Machine-learning estimates, not calculations

estimated r2SCAN+rVV10 run on film of Fm-3m ZrB12(100) on P6/mmm LaGa2(0001) finished: work of separation = 3 J/m²
estimated r2SCAN+rVV10 run on film of P6/mmm YbSi2(10-11) on Pm-3m Pd3Sn(111) finished: work of separation = 2.3 J/m²
estimated r2SCAN+rVV10 run on film of R-3m Bi(0001) on Pm-3n V3Sn(111) finished: work of separation = 2 J/m²
estimated r2SCAN+rVV10 run on film of C2/m NbSb2(20-1) on P6_3/mmc Tc(0001) finished: work of separation = 2.9 J/m²
estimated r2SCAN+rVV10 run on film of P6_3/mmc Nb2GaC(0001) on P-62m Pd2Si(11-21) finished: work of separation = 4.1 J/m²
estimated r2SCAN+rVV10 run on film of P-3m1 Ni2In3(0001) on I-42d CuPN2(100) (remark: this method failed a lab check: work of separation) finished: work of separation = 2.8 J/m²
estimated r2SCAN+rVV10 run on film of Pm-3m TmAu(100) on I4_1md NbP(001) finished: work of separation = 3.4 J/m²
estimated r2SCAN+rVV10 run on rock salt-structured BaO(001) with a Li(110) overlayer (remark: this method failed a lab check: a work of adhesion's change between two substrates) finished: work of separation = 0.8 J/m²
estimated r2SCAN+rVV10 run on film of P6_3/mmc Mo2GaC(10-12) on P6_3/mmc Nb2AlC(10-10) finished: work of separation = 4 J/m²
estimated r2SCAN+rVV10 run on film of I4/mcm Cr5B3(001) on I4/mmm Ba4Sb2O(001) (remark: this method failed a lab check: work of separation) finished: work of separation = 1.8 J/m²
estimated r2SCAN+rVV10 run on B-type pentoxide-structured Ta2O5(111) with a Pb(001) overlayer (remark: this method failed a lab check: a work of adhesion's change between two substrates) finished: work of separation = 0.4 J/m²
estimated r2SCAN+rVV10 run on Fm-3m PbS(110) on I4/mmm Th2N2Te(103) finished: work of separation = 0.7 J/m²
estimated r2SCAN+rVV10 run on film of I4/mmm Rb2HgO2(110) on I4/mcm BaTe2(100) finished: work of separation = 0.4 J/m²
estimated r2SCAN+rVV10 run on film of Pm-3m TmIn3(110) on I4/mcm Ir3Si(101) finished: work of separation = 3.3 J/m²
estimated r2SCAN+rVV10 run on film of P2_1/c Pd7Se2(10-1) on Fm-3m Ir2P(100) finished: work of separation = 3.4 J/m²
estimated r2SCAN+rVV10 run on Fm-3m Ag(110) on P-6m2 TaN(10-10) finished: work of separation = 1.5 J/m²
estimated r2SCAN+rVV10 run on film of Pm-3m TiTc(110) on I4/m Ti5Te4(110) finished: work of separation = 2.1 J/m²
estimated r2SCAN+rVV10 run on film of Fm-3m Ir(100) on I4/mmm Cs2HgO2(101) (remark: this method failed a lab check: work of separation) finished: work of separation = 0.5 J/m²
estimated r2SCAN+rVV10 run on film of P6_222 NbGe2(10-10) on Fm-3m YN(100) (remark: this method failed a lab check: work of separation) finished: work of separation = 1.9 J/m²
estimated r2SCAN+rVV10 run on film of I-43d Cu15Si4(100) on Fm-3m SrTe(100) (remark: this method failed a lab check: work of separation) finished: work of separation = 1 J/m²
estimated r2SCAN+rVV10 run on film of P4_2/mnm MgSb2O6(001) on P3_221 SiO2(01-11) finished: work of separation = 1.9 J/m²
estimated r2SCAN+rVV10 run on P6322 Ni3N(0001) on Fm-3m Co(100) finished: work of separation = 4.3 J/m²
estimated r2SCAN+rVV10 run on film of P6_3/mcm Hf5Ge3(0001) on R-3m KNdTe2(0001) (remark: this method failed a lab check: work of separation) finished: work of separation = 0.7 J/m²
estimated r2SCAN+rVV10 run on rhenium trioxide-structured ReO3(110) with an Ir(111) overlayer (remark: this method has passed no lab check, and failed one on pairs that react) finished: work of separation = 0.9 J/m²
estimated r2SCAN+rVV10 run on film of Pm-3m ScPt3(111) on I-42d CuAlSe2(103) (remark: this method failed a lab check: work of separation) finished: work of separation = 1.9 J/m²
estimated r2SCAN+rVV10 run on Pm-3m CoGa(110) on I4/mmm TaNi2(001) finished: work of separation = 3.9 J/m²
estimated r2SCAN+rVV10 run on film of Fd-3m YIr2(110) on Cmcm TaB(010) finished: work of separation = 5.3 J/m²
estimated r2SCAN+rVV10 run on film of Fm-3m ThN(100) on Fm-3m NaI(100) (remark: this method failed a lab check: work of separation) finished: work of separation = 0.4 J/m²
estimated r2SCAN+rVV10 run on film of P6/mmm TiB2(0001) on Im-3m W(110) finished: work of separation = 6.4 J/m²
estimated r2SCAN+rVV10 run on Al-terminated 211 MAX-structured Ti2AlN(0001) with an Ir(111) overlayer (remark: this method has passed no lab check, and failed one on pairs that react) finished: work of separation = 4.8 J/m²
estimated r2SCAN+rVV10 run on zircon-structured ScPO4(100) with a Sc(0001) overlayer (remark: this method failed a lab check: a work of adhesion's change between two substrates) finished: work of separation = 1.5 J/m²
estimated r2SCAN+rVV10 run on film of P-3m1 Sb2Te(0001) on P6_3/mmc Tm(0001) finished: work of separation = 2.3 J/m²